Learned estimates of DFT results (not calculations)

With ML-r2SCAN+rVV10, we obtain for the interface between Cu(111) and LaScO$_3$(010) (remark: this method failed a lab check) a work of separation of 1.24 J/m².

Calculations on the interface between Al(001) and Al-terminated Ti$_3$AlC$_2$(0001) with ML-r2SCAN+rVV10 (remark: this method failed a lab check) yield a work of separation of 2.26 J/m².

With ML-r2SCAN+rVV10, we obtain for the interface between Rh(001) and Sn-terminated Zr$_2$SnC(0001) (remark: this method failed a lab check) a work of separation of 4.35 J/m².

Calculations on La(001) on Al2SiO5(001) (andalusite structure) with ML-r2SCAN+rVV10 (remark: this method failed a lab check) yield a work of separation of 1.69 J/m².

With ML-r2SCAN+rVV10, we obtain for the interface between AgMg(110) and corundum-structured Al$_2$O$_3$(11−20) (remark: this method failed a lab check) a work of separation of 1.29 J/m².

Calculations on the interface between Al$_3$Sc(111) and VN(001) with ML-r2SCAN+rVV10 (remark: this method failed a lab check) yield a work of separation of 1.66 J/m².

Calculations on the interface between Bi(0001) and MoSi$_2$(101) with ML-r2SCAN+rVV10 (remark: this method failed a lab check) yield a work of separation of 0.98 J/m².

With ML-r2SCAN+rVV10, we obtain for Ga(010) on BaO(110) (rock salt structure) (remark: this method failed a lab check) a work of separation of 1.30 J/m².

With ML-r2SCAN+rVV10, we obtain for the interface between Nb(110) and C54-structured TiSi$_2$(010) (remark: this method failed a lab check) a work of separation of 4.09 J/m².

Calculations on the interface between Y(0001) and brookite-structured TiO$_2$(110) with ML-r2SCAN+rVV10 (remark: this method failed a lab check) yield a work of separation of 3.14 J/m².

Calculations on Na(110) on ZrC(110) (rock salt structure) with ML-r2SCAN+rVV10 (remark: this method failed a lab check) yield a work of separation of 1.54 J/m².

With ML-r2SCAN+rVV10, we obtain for the interface between CuZn(110) and LaScO$_3$(010) (remark: this method failed a lab check) a work of separation of 1.31 J/m².

Calculations on the interface between Cu(111) and Zr-terminated CaZrO$_3$(010) with ML-r2SCAN+rVV10 (remark: this method failed a lab check) yield a work of separation of 1.18 J/m².

Calculations on the interface between Au(111) and Ti$_2$N(111) with ML-r2SCAN+rVV10 (remark: this method failed a lab check) yield a work of separation of 2.73 J/m².

Calculations on Sb(0001) on HfSiO4(100) (zircon structure) with ML-r2SCAN+rVV10 (remark: this method failed a lab check) yield a work of separation of 0.35 J/m².

With ML-r2SCAN+rVV10, we obtain for the interface between Ta(110) and Bi$_2$O$_3$(010) (remark: this method failed a lab check) a work of separation of 3.09 J/m².

With ML-r2SCAN+rVV10, we obtain for the interface between CuZn(110) and Ti-terminated Ti$_2$SnC(0001) (remark: this method failed a lab check) a work of separation of 4.01 J/m².

Calculations on the interface between NiAl(110) and MgO(110) with ML-r2SCAN+rVV10 (remark: this method failed a lab check) yield a work of separation of 1.98 J/m².

Calculations on CuAu(101) on LaPO4(010) (monazite structure) with ML-r2SCAN+rVV10 (remark: this method failed a lab check) yield a work of separation of 0.56 J/m².

Calculations on the interface between AgMg(110) and NaTaO$_3$(001) with ML-r2SCAN+rVV10 (remark: this method failed a lab check) yield a work of separation of 1.02 J/m².

Calculations on TiN(001) on ZnTiO3(0001) (ilmenite structure) with ML-r2SCAN+rVV10 (remark: this method failed a lab check) yield a work of separation of 1.07 J/m².

Calculations on the interface between Pb(111) and TaN-terminated Ta$_2$N(−12−11) with ML-r2SCAN+rVV10 (remark: this method failed a lab check) yield a work of separation of 1.93 J/m².

With ML-r2SCAN+rVV10, we obtain for CoAl(110) on C-ended WC(0001) (tungsten carbide structure) (remark: this method failed a lab check) a work of separation of 5.74 J/m².

With ML-r2SCAN+rVV10, we obtain for RuAl(110) on Sr-ended SrVO3(001) (cubic perovskite structure) (remark: this method failed a lab check) a work of separation of 1.14 J/m².

With ML-r2SCAN+rVV10, we obtain for the interface between Ni(001) and NiSi(011) (remark: this method failed a lab check) a work of separation of 4.10 J/m².

Calculations on the interface between Fe(110) and CeO$_2$(111) with ML-r2SCAN+rVV10 (remark: this method failed a lab check) yield a work of separation of 2.23 J/m².

Calculations on Mg(0001) on KBr(110) (rock salt structure) with ML-r2SCAN+rVV10 (remark: this method failed a lab check) yield a work of separation of 0.26 J/m².

With ML-r2SCAN+rVV10, we obtain for the interface between Pt(111) and Sc-terminated ScB$_2$(11−21) (remark: this method failed a lab check) a work of separation of 3.99 J/m².

With ML-r2SCAN+rVV10, we obtain for the interface between Ir(111) and NaF(110) (remark: this method failed a lab check) a work of separation of 0.59 J/m².

With ML-r2SCAN+rVV10, we obtain for Sn(100) on LaInO3(100) (orthorhombic perovskite structure) (remark: this method failed a lab check) a work of separation of 0.98 J/m².

With ML-r2SCAN+rVV10, we obtain for the interface between Sn(100) and Mo$_2$B(101) (remark: this method failed a lab check) a work of separation of 2.92 J/m².

Calculations on the interface between Cr(110) and Na$_2$O(110) with ML-r2SCAN+rVV10 (remark: this method failed a lab check) yield a work of separation of 1.72 J/m².